At the ML-r²SCAN+U+rVV10 shifted to the HSE06 gap level, KCrCdCl6 (P-1) shows a refractive index at long wavelengths of 1.8.